Nb dissolved in Ti at 850 K; ML-r2SCAN meta-GGA; free energy of solute segregation to grain boundaries: -0.3 eV
Li in Ru at 550 K; ML-r2SCAN meta-GGA; free energy of solute segregation to grain boundaries: -0.5 eV
S dissolved in Al at 750 K; ML-r2SCAN meta-GGA; free energy of solute segregation to grain boundaries: -1.0 eV
N dissolved in Ni at 900 K; ML-r2SCAN meta-GGA; free energy of solute segregation to grain boundaries: -0.8 eV
S dissolved in Ti at 900 K; ML-r2SCAN meta-GGA; free energy of solute segregation to grain boundaries: -0.5 eV
cadmium in hexagonal close-packed cobalt at 550 K; ML-r2SCAN meta-GGA; free energy of solute segregation to grain boundaries: -0.6 eV
Cd in Al at 800 K; ML-r2SCAN meta-GGA; free energy of solute segregation to grain boundaries: -0.4 eV
Sn dissolved in Cu at 900 K; ML-r2SCAN meta-GGA; free energy of solute segregation to grain boundaries: -0.6 eV
I dissolved in Co at 650 K; ML-r2SCAN meta-GGA; free energy of solute segregation to grain boundaries: -1.3 eV
S dissolved in Cu at 500 K; ML-r2SCAN meta-GGA; free energy of solute segregation to grain boundaries: -1.0 eV
Sc in Cu at 700 K; ML-r2SCAN meta-GGA; free energy of solute segregation to grain boundaries: -0.8 eV
Mn dissolved in Pt at 600 K; ML-r2SCAN meta-GGA; free energy of solute segregation to grain boundaries: 0.1 eV
Sn dissolved in Ag at 700 K; ML-r2SCAN meta-GGA; free energy of solute segregation to grain boundaries: -0.1 eV
Cd dissolved in Rh at 800 K; ML-r2SCAN meta-GGA; free energy of solute segregation to grain boundaries: -0.6 eV
Ir in Ni at 500 K; ML-r2SCAN meta-GGA; free energy of solute segregation to grain boundaries: -0.2 eV
O dissolved in Ta at 450 K; ML-r2SCAN meta-GGA; free energy of solute segregation to grain boundaries: -1.4 eV